Learned estimates of DFT results for real and hypothetical materials.

compound & space group & method & ΔH_f [eV per atom] \\
\hline
KTe2O6 & C2/m & ML-DFT (r2SCAN) & -1.21 \\
LiMg6Cu & I4/mmm & ML-DFT (r2SCAN) & 0.00 \\